# Properties predicted by machine learning for known or invented materials (not calculations)

crystal & method & interface energy [J/m²] \\
\hline
Rh2Sb–AlGaSb2(110) interface & ML-DFT-r2SCAN & -0.01 \\